Approximate values: calculated results with some random noise added.

What does approximate r²SCAN+rVV10 with HSE06 band edges give for the valence band discontinuity ΔE_v (positive if higher in GaSe) of the PtTeSe/GaSe vdW heterojunction (remark: this method failed a lab check: barrier for holes)? about -0.83 eV.
The value we adopt for the approximate r²SCAN+rVV10 with HSE06 band edges valence band discontinuity ΔE_v (positive if higher in MoTe2) of the MoSeS/MoTe2 vdW heterojunction (remark: this method failed a lab check: barrier for holes) is about 1.1 eV.
Checked the approximate r²SCAN+rVV10 with HSE06 band edges valence band discontinuity ΔE_v (positive if higher in ZrS3) for the HfNI/ZrS3 vdW heterojunction (remark: this method failed a lab check: barrier for holes) and got -1.34 eV.
Here the valence band discontinuity ΔE_v (positive if higher in HgI2) for the MoTeS/HgI2 vdW heterojunction (remark: this method failed a lab check: barrier for holes) is given by approximate r²SCAN+rVV10 with HSE06 band edges as -0.16 eV.
Our approximate r²SCAN+rVV10 with HSE06 band edges estimate of the valence band discontinuity ΔE_v (positive if higher in PtSe2) for the WSeS/PtSe2 vdW heterojunction (remark: this method failed a lab check: barrier for holes) is about -0.15 eV.
The approximate r²SCAN+rVV10 with HSE06 band edges valence band discontinuity ΔE_v (positive if higher in Bi2Te2S) for HfS3 on Bi2Te2S (remark: this method failed a lab check: barrier for holes) is about 1.22 eV.
What does approximate r²SCAN+rVV10 with HSE06 band edges give for the valence band discontinuity ΔE_v (positive if higher in HfNCl) of the WSe2/HfNCl vdW heterojunction (remark: this method failed a lab check: barrier for holes)? -2.4 eV.
The valence band discontinuity ΔE_v (positive if higher in PtSSe) that approximate r²SCAN+rVV10 with HSE06 band edges assigns to the MoTeSe/PtSSe vdW heterojunction (remark: this method failed a lab check: barrier for holes) is about -0.28 eV.
What does approximate r²SCAN+rVV10 with HSE06 band edges give for the valence band discontinuity ΔE_v (positive if higher in PdS2) of the MoSSe/PdS2 vdW heterojunction (remark: this method failed a lab check: barrier for holes)? about -0.53 eV.
With exchange and correlation described by approximate r²SCAN+rVV10 with HSE06 band edges, the valence band discontinuity ΔE_v (positive if higher in HfSe2) for the SrFI/HfSe2 vdW heterojunction (remark: this method failed a lab check: barrier for holes) is about -0.02 eV.
The approximate r²SCAN+rVV10 with HSE06 band edges number for the valence band discontinuity ΔE_v (positive if higher in PdS2) of the GeI2/PdS2 vdW heterojunction (remark: this method failed a lab check: barrier for holes) is 0.11 eV.
The entry for the MoS2/Mo0.25W0.75S2 vdW heterojunction (remark: this method failed a lab check: barrier for holes) records the approximate r²SCAN+rVV10 with HSE06 band edges valence band discontinuity ΔE_v (positive if higher in Mo0.25W0.75S2) as about 0.60 eV.
For the PtSe2/BiTeI vdW heterojunction (remark: this method failed a lab check: barrier for holes), we find the approximate r²SCAN+rVV10 with HSE06 band edges valence band discontinuity ΔE_v (positive if higher in BiTeI) to be 0.08 eV.
Approximate r²SCAN+rVV10 with HSE06 band edges puts the valence band discontinuity ΔE_v (positive if higher in WSi2N4) for the PtO2/WSi2N4 vdW heterojunction (remark: this method failed a lab check: barrier for holes) at about 2.88 eV.
The valence band discontinuity ΔE_v (positive if higher in ZrS3) that approximate r²SCAN+rVV10 with HSE06 band edges assigns to the In2Se3-tet/ZrS3 vdW heterojunction (remark: this method failed a lab check: barrier for holes) is -1.09 eV.
The valence band discontinuity ΔE_v (positive if higher in ZrSSe) obtained with approximate r²SCAN+rVV10 with HSE06 band edges for the BiITe/ZrSSe vdW heterojunction (remark: this method failed a lab check: barrier for holes) is about -0.24 eV.
Result for the BiITe/ZrSSe vdW heterojunction (remark: this method failed a lab check: barrier for holes), approximate r²SCAN+rVV10 with HSE06 band edges level, valence band discontinuity ΔE_v (positive if higher in ZrSSe): about -0.63 eV.
The short answer is that the approximate r²SCAN+rVV10 with HSE06 band edges valence band discontinuity ΔE_v (positive if higher in PtTeSe) for WSeTe on PtTeSe (remark: unreliable, as it has next to no gap; this method failed a lab check: barrier for holes) is about -1.39 eV.
